Estimates, from a fitted model

Columns: ML-estimated band-gap energy [eV]; ML-estimated incompressibility [GPa]; ML-estimated polycrystalline Young's modulus [GPa]; ML-estimated volume per atom [Å³]; ML-estimated optical dielectric constant
RbInSn2Se6 = 1.82 19.7 29 30.6 6.1
Cu11P6O26 = 2.77 65 110 11.02 3.5
Zn0.66Cd0.44Cu1.79Ag0.06SnS4.1 = 1.41 68 71 20.7 7.3
PbMo0.1W0.9O4 = 3.83 64 62 14.97 4.7
Ta2K3SiS11 = 2.30 19.7 28 24.8 4.7
LiMgP0.91V0.09O4 = 4.47 94 150 10.22 2.6
Cs2SnI5.8Br0.2 = 1.29 10.4 13 44.2 4.6
Hf0.9Zr0.1S5 = 1.62 22.2 33 22.8 5.9
cubic Mg0.2Hg0.8Se (F-43m, No. 216) = 0.52 52 39 27.7 10
DyTb2K3Te6 = 2.13 29.7 45 35.2 6.1
Al0.53Ga0.47P = 2.39 88 130 20.4 8
Cu3PS2.89Se1.11 = 2.03 85 90 18.44 8
Cu0.1475Ag0.4425Ga0.575Ge0.42S2 = 2.62 50 60 21.3 5.9
Bi0.92Sm0.08VO4 = 2.63 80 90 13.86 5.4
TaScPr2O7 = 4.19 153 210 13.44 4.5
SBi2O6 = 3.32 80 90 13.52 4.6
BiTbP2O8 = 4.39 96 120 13.04 3.6
Ca2AgSb0.99Bi0.01S4 = 1.95 49.6 58 23.0 7.3
CdSc2O4 = 4.60 171 170 12.75 3.9
Ba3S8As2 = 2.44 33.9 43 26.7 5.1
NbLa2KO6 = 4.26 82 110 15.61 4.0
LiCu3GdTe4 = 1.07 43.3 48 24.4 9
Hf0.6Sn0.4O2 = 4.87 208 270 11.84 4.1
Sr2Sb2Te3O2 = 1.09 35.7 50 27.0 14
Gd2Rb3Br9 = 4.56 16.1 19 35.2 3.1
Ag3Y2CsTe5 = 1.31 32.8 44 31.1 8.0
Sb3S10B4 = 2.30 18.5 30 21.7 6.4
cubic Zn2.82Hg0.18Sb2 (Ia-3, No. 206) = 0.55 53 56 24.0 17
La2OSe2 = 2.40 73 80 24.3 6.3
V3KSe2S9O3 = 1.50 17.8 26 21.7 5.6
Ca2La0.2K0.8VO6 = 3.31 64 78 15.06 3.3
ErAl2.3B0.7Pb2O8 = 3.94 89 110 13.70 3.8